Estimates, from a fitted model

# ML-estimated polycrystalline bulk modulus [GPa]; ML-estimated Debye temperature [kelvins]; ML-estimated Young's modulus [GPa]; ML-estimated temperature of fusion [K]
CoCd4Sb12: 52, 200, 63, 748
Rb₂IrS₃: 29, 180, 38.6, 1113
K2Ni(CO3)2: 48, 390, 61, 1087
ErAlO₃: 210, 600, 304, 2190
Cr₂Ho: 90, 280, 91, 1594
Rb₃ZnH₅: 13, 220, 24.6, 660
Mg₂FeReO₆: 180, 510, 191, 1584
monoclinic B₅Pt₄ (C2/m): 240, 300, 191, 1442